A fitted model's guesses for materials that may not exist:

Co5Ga4As2 [R-3m] | ML-r2SCAN+rVV10 | modulus of rigidity: 48 GPa